# Learned estimates of DFT results for known or invented materials (not calculations)

Formula	Symmetry	Case	Theory	Surface energy γ [J m-2]
GeMnPt$_{4}$	P$\bar{6}$m2, hexagonal	(21$\bar{3}$1) surface plane	ML-DFT-r2SCAN	1.45